Output of a DFT surrogate for materials that may not exist.

We ran ML-HSE06 on O vacancy in CaSi2O2N2 in Pbcn (remark: further charges may be stable) and found that its donor level (+/0) above Ev is 2.39 eV. When an iridium atom occupying a barium lattice site (IrBa) in cubic Ba₃Cu₂P₂SeS₈ in F4̄3m is calculated with ML-r2SCAN+rVV10 with HSE06 band edges (remark: further charges may be stable), the donor level (+/0) above Ev is 0.57 eV. We ran ML-HSE06 on an interstitial hydrogen atom (Hᵢ) in monoclinic Mg₂CdSnTe₃S in Cm (remark: further charges may be stable) and found that its donor level (+/0) above Ev is 0.63 eV. We ran ML-HSE06 on a nitrogen atom occupying an oxygen lattice site (NO) in orthorhombic YCrWO₆ in Pna2₁ (remark: further charges may be stable) and found that its donor level (+/0) above Ev is 1.09 eV. We ran ML-DD-RSH-CAM on an oxygen vacancy (VO) in monoclinic Y₂OSe₂ in P2₁/c (remark: further charges may be stable) and found that its donor level (+/0) above Ev is 2.36 eV. We ran ML-HSE06 on an oxygen vacancy (VO) in trigonal CaZnO₂ in P3₁21 (remark: further charges may be stable) and found that its donor level (+/0) above Ev is 2.42 eV. When a lanthanum atom occupying a calcium lattice site (LaCa) in baghdadite (Ca₃ZrSi₂O₉) is calculated with ML-HSE06 (remark: further charges may be stable), the donor level (+/0) above Ev is 5.48 eV. We ran ML-r2SCAN with HSE06 band edges on an oxygen interstitial (Oᵢ) in tetragonal Hf₂ZrO₆ in P4₂/mnm (remark: further charges may be stable) and found that its donor level (+/0) above Ev is 0.70 eV. We ran ML-HSE06 on a nitrogen atom occupying an oxygen lattice site (NO) in tetragonal LiAg₂AsO₄ in I4̄ (remark: further charges may be stable) and found that its donor level (+/0) above Ev is 0.31 eV. We ran ML-HSE06 on a magnesium atom occupying a sodium lattice site (MgNa) in cubic sodium sulfide in Fm3̄m (remark: further charges may be stable) and found that its donor level (+/0) above Ev is 3.45 eV. We ran ML-DD-RSH-CAM on a lithium atom occupying a strontium lattice site (LiSr) in orthorhombic Sr₄RhTaO₈ in Cmmm (remark: further charges may be stable) and found that its donor level (+/0) above Ev is 0.76 eV. When F on O's site in YNbO4 in I41/a is calculated with ML-r2SCAN with HSE06 band edges (remark: further charges may be stable), the donor level (+/0) above Ev is 4.14 eV.